Estimated by a model fitted to DFT

At the ML-r2SCAN+rVV10 level, the BaO2(001)/BeAl2O4(101) interface shows a work of separation of 1.03 J/m².

According to ML-r2SCAN+rVV10, the TiB2(10-12)/HfSi2(021) interface has a work of separation of 2.98 J/m².

At the ML-r2SCAN+rVV10 level, the Na2S(111)/K2S(111) interface shows a work of separation of 0.28 J/m².

At the ML-r2SCAN+rVV10 level, the Au(111)/BaSnO3(100) interface (remark: this method failed a lab check: work of separation) shows a work of separation of 1 J/m².

According to ML-r2SCAN+rVV10, Ce(001) on YF3(010) (β-YF3 structure) (remark: this method failed a lab check: a work of adhesion's change between two substrates) has a work of separation of 0.76 J/m².

At the ML-r2SCAN+rVV10 level, I-42d CuPN2(110) on P63mc MgTe(10-10) shows a work of separation of 0.78 J/m².

At the ML-r2SCAN+rVV10 level, P-6m2 TaN(10-11) on F-43m GaSb(111)A (remark: this method failed a lab check: work of separation) shows a work of separation of 2.57 J/m².

At the ML-r2SCAN+rVV10 level, a Zn(0001) coating on orthorhombic perovskite-structured NaTaO3(010) (remark: this method failed a lab check: a work of adhesion's change between two substrates) shows a work of separation of 0.53 J/m².

At the ML-r2SCAN+rVV10 level, the NbSi2(10-10)/ZnF2(110) interface (remark: this method failed a lab check: work of separation) shows a work of separation of 1.48 J/m².

At the ML-r2SCAN+rVV10 level, I41/amd BaCu2O2(100) on P63/mmc WSe2(0001) shows a work of separation of 0.57 J/m².

According to ML-r2SCAN+rVV10, a W(110) coating on antifluorite-structured Li2O(111) (remark: this method failed a lab check: a work of adhesion's change between two substrates) has a work of separation of 0.5 J/m².

According to ML-r2SCAN+rVV10, the PtSn2(110)/cubic La(111) interface has a work of separation of 2.4 J/m².

According to ML-r2SCAN+rVV10, P4/mmm FePt(101) on F-43m GaN(110) (remark: this method failed a lab check: work of separation) has a work of separation of 2.26 J/m².

According to ML-r2SCAN+rVV10, P63/mmc NiSb(10-11) on Pnnm NiSb2(101) has a work of separation of 1.87 J/m².

At the ML-r2SCAN+rVV10 level, the CuTe(001)/SrMg2N2(0001) interface (remark: this method failed a lab check: work of separation) shows a work of separation of 0.57 J/m².

According to ML-r2SCAN+rVV10, the ZnGeP2(101)/MgB7(001) interface has a work of separation of 1.96 J/m².